Estimates, from a fitted model

Columns: ML-estimated lattice thermal conductivity [W/(m K)]; ML-estimated volume modulus [GPa]; ML-estimated volume per atom [Å³]; ML-estimated total thermal conductivity [W/(m K)]
orthorhombic Fe0.43Ni0.57As2 (Pnnm), 9 130 15.83 6.4
Ba0.8924Zn0.0276Fe4Sb12.04, 1.9 91 22.9 1.9
orthorhombic Ba3AlSb3 (Cmce), 0.9 30.7 38.0 0.9
Zr2Co3P5, 11 166 13.64 12
Al3Gd, 5.7 73 19.83 26
Ba3Cu4Sb4, 2.2 52 26.8 2.0
P42/mnm CrGa3, 3.1 90 16.27 7.0
Mg4CdSe4S, 6.2 52 25.7 2.8
Bi0.69Sb1.31Te3, 1.1 38.5 32.4 1.2
R-3m K0.3Rb2.7Sb2Au3, 0.50 20.9 32.5 0.65
CeNi4Sb12, 2.1 87 22.7 7.2
Nb0.8Mo0.02Ru0.98Sb, 7.9 159 19.07 8
Y5Al2Sn6, 2.4 68 25.0 13
Ga4SbP3, 23 79 22.1 15
KBr0.62Cl0.38, 2.0 16.7 33.9 3.0
Dy4Te3Se4, 2.6 51 28.2 1.6